Compound & Space group & Theory & Remark & Result \\
\hline
trigonal Mn4B2Se6O25 & #147 & ML-r2SCAN+U and HSE06 & - & optical dielectric constant 3.02 \\
interface between Sr(001) and RuSi(110) & - & ML-r2SCAN+rVV10 & this method failed a lab check & W_sep 1.92 J m⁻² \\
monoclinic Fr3CeF6 & #12 & ML-r2SCAN+U & - & electron effective mass 0.46 m_0 \\
triclinic Li3Cr2O5 & #2 & ML-r2SCAN+U, with HSE06's ε∞ & - & static relative permittivity 16.6 \\
hexagonal Hf3MgInGe2 & #189 & ML-r2SCAN & - & room-temperature resistivity 55 μΩ cm \\
GaN(10-10) [P63mc] deposited on CsF(100) [Fm-3m] & - & ML-r2SCAN+rVV10 with HSE06 band edges & - & valence band discontinuity ΔE_v (positive if higher in GaN) 3.45 eV \\
PbTiO3(110) [Pm-3m] deposited on TiO2(112) [I41/amd] & - & ML-r2SCAN+rVV10 with HSE06 band edges & - & valence band discontinuity ΔE_v (positive if higher in PbTiO3) 0.94 eV \\
GaAs/In0.5Al0.5As on InP(001) & - & ML-HSE06 + SOC & this method failed a lab check & conduction band discontinuity ΔE_c (positive if higher in In0.5Al0.5As) 0.29 eV \\
Zr2LiIr3 & R-3m & ML-r2SCAN & - & shear modulus 82 GPa \\
rhombohedral La8NTe3S3 & #166 & ML-r2SCAN+rVV10 & - & predicted electronic band gap 0.00 eV \\
Ru7CoRh8Te8O48 & P1 & ML-HSE06 & - & predicted electronic band gap 0.97 eV \\
amorphous Te0.53Sb0.27Si0.16Ge0.04 & - & an ML model of a learned potential & - & mass density (ρ) 5.13 g/cm^3 \\